Rough figures, taken from calculations and perturbed at random

At the approximate HSE06 level, Al on Si's site next to Y on Hf's site in HfSiO4 (I41/amd) shows a -1/-2 ionization level above the VBM of 1.18 eV.